Rough figures, taken from calculations and perturbed at random

When the C–C complex ($\mathrm{C_{O}}$–$\mathrm{C_{O}}$) in α-quartz SiO$_2$ (P3$_2$21) is calculated with approximate DFT-HSE06 (remark: C_O–C_O(-2) has rearranged away from the named sites), the transition level above valence band (-1/-2) is 7.09 eV.